Surrogate-model predictions

estimated hybrid DFT (HSE06) run on cubic GaAs, Sn_{Ga}-Al_{Ga} associate finished: binding energy (positive if they attract) (Fermi level at mid-gap) = -0.01 eV